Machine-learning estimates, not calculations

surrogate HSE06 gives Ni on Ga's site next to S on N's site in wurtzite GaN (P63mc) (remark: shallow levels aren't counted) an ε(0/+1) − Ev of 0.45 eV.

ML-estimated HSE06 gives the In-C pair (In_{Zr}–C_{O}) in monoclinic ZrO2 (remark: shallow levels aren't counted) an ε(-3/0) − Ev of 3.24 eV.

surrogate HSE06 gives Ag on Hf's site next to C on Hf's site in HfO2 (Pca21) a binding energy Eb (Ag_{Hf}′′′ + C_{Hf}′′′′ -> (Ag_{Hf}–C_{Hf})′′′′′′′, energy cost of separating the pair) of -0.88 eV.

surrogate HSE06 predicts that Au on C's site next to interstitial Cl in 4H-SiC (P63mc) (remark: shallow levels aren't counted) has an Ec − ε(0/+1) of 2.08 eV.

ML-estimated r2SCAN gives Y interstitial migration in θ-Al2O3 (C2/m) (singly positive) a migration barrier of 1.21 eV.

ML-estimated HSE06 predicts that Br migration by the interstitial mechanism in SiO2 (P3221) (α-quartz, charge +1) has a migration barrier of 0.65 eV.

surrogate HSE06 gives interstitial Cl next to interstitial Ni in C (Fd-3m) a binding energy Eb (Cl_{i}• + Ni_{i}× -> (Cl_{i}–Ni_{i})•, energy cost of separating the pair) of 1.54 eV.